Properties predicted by machine learning (not calculations)

Calculations on amorphous Y0.9Ga0.1O1.5 on InAs with ML-r2SCAN with hybrid band edges (remark: a learned potential made the glass; this method failed a lab check) yield a band offset CBM(insulator) − CBM(semiconductor) of 3.04 eV.

With ML-hybrid DFT (HSE06), we obtain for KRb2VCl8 (P-1) a predicted electronic band gap of 1.51 eV.

With ML-DFT (r2SCAN), we obtain for monoclinic Zn₅P₈ (C2/m) an effective mass of holes of 0.44 mₑ.

With ML-r2SCAN with HSE06 band edges, we obtain for N on S's site in Y3CuGeS7 (P63) (remark: further charges may be stable) a (0/1-) CTL above the VBM of 0.66 eV.

Calculations on Zr₅Ge₃ on an AlGaN₂ (0001̄) substrate with ML-DFT (r2SCAN) yield an interfacial energy γ of 0.81 J/m².

Calculations on the (201) surface plane of tetragonal Cs₂ZnN₂O₇ (P4̄2₁m) with ML-r2SCAN+rVV10 yield a γ_surf of 0.34 J/m².

Calculations on the (111) surface of BaZn3Hg2Pd3 (P4/m) with ML-DFT (r2SCAN) yield a work function Φ of 3.49 eV.

Calculations on Co_{Ga} in monoclinic BaGa₂Ge₂O₈ (P2₁/c) with ML-r2SCAN with HSE06 band edges (remark: further charges may be stable) yield a (1+/0) CTL above the VBM of 1.67 eV.